Approximate values from a learned model for real and hypothetical materials (not calculations):

## rhombohedral SnGe3S4 (space group R3, rhombohedral)
ML-r2SCAN and PBEsol+U results
static εr: 18

## rhombohedral intermetallic Zr3WRu5(11-20) slab (space group R-3, rhombohedral)
ML-r²SCAN results
γ_surf: 2.5 J/m²

## trigonal Ti12Be6Si9MoC3 (space group P3m1, trigonal)
ML-GGA-PBEsol results
modulus of rigidity: 129 GPa

## orthorhombic intermetallic W2NiPt3 (space group Pmmn, orthorhombic)
ML-r²SCAN results
estimated E_gap: 0.0 eV

## junction between Al0.625Ga0.375As0.875P0.125 and In0.1875Ga0.8125As on a (110) GaAs substrate
ML-HSE06 with spin–orbit coupling results
remark: this method failed a lab check
CBO (In0.1875Ga0.8125As − Al0.625Ga0.375As0.875P0.125): -0.4 eV

## glassy Ta0.44Al0.31Lu0.25O1.94
ML-r²SCAN results
remark: a learned potential made the glass
static relative permittivity: 14

## cubic AcYSi2Ge2 (space group Fm-3m, cubic)
ML-r²SCAN results
ωp: 5.1 eV

## Ba3Nd6Co3S5O10 (space group C2221), at 300 K
ML-r²SCAN results
isotopically pure lattice thermal conductivity: 1.9 W m-1 K-1

## orthorhombic Zr2CuAs (zirconium copper arsenide) (space group Amm2, orthorhombic)
ML-PBEsol with spin–orbit coupling results
resistivity ρ at 300 K: 35 μΩ-cm

## Cs2HgBr2F2 (space group I4/mmm)
ML-r2SCAN and r2SCAN+rVV10 results
high-frequency dielectric constant ε∞: 3.0

## tetragonal intermetallic Ba2Ga4Al3Sn (space group P-4m2, tetragonal)
ML-r²SCAN results
ΔHf: -0.4 eV per atom

## rhombohedral Tl6SnCl8 (thallium tin chloride) (space group R-3, rhombohedral)
ML-r2SCAN+rVV10 results
hole effective mass mp*: 3 m_e

## film of TiB(001) on CoPt(001)
ML-r2SCAN+rVV10 results
remark: this method failed a lab check
work of separation: 5.0 J/m²

## NbCrN/InAlP2(001)
ML-r²SCAN results
γ_int: 0.3 J/m²

## tetragonal intermetallic Ta5Rh4Pd (space group P4/mmm, tetragonal)
ML-r²SCAN results
ωp: 6.5 eV

## monoclinic intermetallic Sc2Cu7 (space group C2/m, monoclinic)
ML-r²SCAN results
ωp: 4.2 eV